{"formula": "FeCo2Si on Si(001), with segregated P", "xc": "ML-r2SCAN with HSE06 band edges", "remark": "this method failed a lab check", "electron injection barrier [eV]": 0.46}
{"formula": "cubic BaSe (100) with a cubic KCl (100) overlayer", "xc": "ML-r2SCAN+rVV10", "remark": "this method failed a lab check", "work of separation per unit area [J/m²]": 0.36}
{"formula": "ZrTa₃Ga₈IrRu₃", "sg": "Cmcm", "xc": "ML-r²SCAN", "K0 [GPa]": 189}
{"formula": "Hf₂Rh₃In₂", "sg": "R3m", "xc": "ML-GGA-PBEsol", "shear elastic modulus [GPa]": 57}
{"formula": "Cs₃AcAs₂O₆", "sg": "P3̄m1", "xc": "ML-r2SCAN+U", "conduction-band effective mass [m_e]": 1.60}
{"formula": "ScPt₃/β-Ga₂O₃ (001) interface", "xc": "ML-r2SCAN with HSE06 band edges", "remark": "this method failed a lab check", "electron injection barrier [eV]": 0.26}
{"formula": "TeSe₂", "sg": "R3̄m", "case": "I substitutional on Te, at the allowed chemical potentials that minimize its formation energy", "xc": "ML-r2SCAN+rVV10 with HSE06 band edges", "remark": "further charges may be stable", "defect formation enthalpy with the Fermi energy at midgap [eV]": 0.93}
{"formula": "SrBiO3", "sg": "P21/c", "case": "at 300 K", "xc": "ML-r²SCAN", "lattice thermal conductivity without isotope scattering [W/(m K)]": 1.71}
{"formula": "Hg2RhF8", "sg": "C2/m", "case": "(110) surface, from the bulk band edges", "xc": "ML-r²SCAN", "IP [eV]": 7.87}
{"formula": "film of cubic BaSe (100) on hexagonal WS₂ (0001)", "xc": "ML-r2SCAN+rVV10 with HSE06 band edges", "valence band step from WS₂ to BaSe [eV]": 0.42}
{"formula": "non-crystalline In₁₅Si₃₁Te₂₃Se₃₁", "xc": "ML-r2SCAN+rVV10", "remark": "a learned potential made the glass", "E_form [eV/atom]": -0.22}
{"formula": "Mn13Ge2", "sg": "P-1", "xc": "ML-r²SCAN", "room-temperature resistivity [micro-ohm cm]": 104}
{"formula": "Mg₄Ga₈TiSn₃N₁₆", "sg": "I4̄m2", "xc": "ML-r²SCAN", "ε_elec from r2SCAN": 5.63}
{"formula": "GaN/amorphous La₀.₆Al₀.₄O₁.₂₉N₀.₁₄ interface", "xc": "ML-r2SCAN with hybrid band edges", "remark": "a learned potential made the glass; this method failed a lab check", "conduction-band offset ΔEc (barrier for electrons) [eV]": 1.77}
{"formula": "La4TcSn3Mo3W", "sg": "Pmma", "xc": "ML-r²SCAN", "intraband plasma frequency [eV]": 2.43}
{"formula": "amorphous Ga61Sn23Hf16 oxide", "xc": "ML-r2SCAN+rVV10", "remark": "a learned potential made the glass", "density (d) [g/cc]": 6.40}
{"formula": "non-crystalline In₁₈W₅Sb₅₅S₂₂", "xc": "ML-r2SCAN with HSE06's shift", "remark": "a learned potential made the glass; this method failed a lab check", "predicted E_Tauc [eV]": 0.27}
{"formula": "Pt₈Zn₂As", "sg": "P4/mmm", "xc": "ML-r²SCAN", "K0 [GPa]": 225}
{"formula": "MnTi₂O₆", "sg": "Fddd", "xc": "ML-DD-RSH-CAM with spin-orbit coupling", "predicted bandgap [eV]": 3.29}
{"formula": "Mn₁₅Be₃B₂Ir₃Pd₂", "sg": "P4mm", "xc": "ML-r2SCAN, quasi-harmonic to first order", "average linear CTE at 300 K (r2SCAN) [ppm/K]": 11.6}
{"formula": "thoreaulite (SnTa₂O₆)", "case": "Ti substitutional on Ta, at the allowed chemical potentials that minimize its formation energy", "xc": "ML-r2SCAN with HSE06 band edges", "remark": "further charges may be stable", "defect formation enthalpy with the Fermi energy at midgap [eV]": 0.07}
{"formula": "non-crystalline As₃₉Te₁₉Se₃₄S₈", "xc": "ML-r²SCAN", "remark": "a learned potential made the glass", "static dielectric constant": 14.6}
{"formula": "film of tetragonal BaSe₃ (100) on rhombohedral Th₃N₄ (0001)", "xc": "ML-r2SCAN+rVV10 with HSE06 band edges", "valence band step from Th₃N₄ to BaSe₃ [eV]": -0.51}
{"formula": "ScNiO2(AsO4)", "sg": "P21/m", "xc": "ML-HSE", "predicted bandgap [eV]": 2.17}